Formula, Method, Remark, n-SBH [eV]
W2B on SiGe(110), ML-r2SCAN with HSE06 band edges, this method failed a lab check, 0.6
TaPt₂/H-terminated diamond(110) metal-semiconductor junction, ML-r2SCAN with HSE06 band edges, this method failed a lab check, 4.9
Ru₂B₃/β-Ga₂O₃(100) metal-semiconductor junction, ML-r2SCAN with HSE06 band edges, this method failed a lab check, 0.4
BaSi6 on AlP(110), ML-r2SCAN with HSE06 band edges, this method failed a lab check, 0.8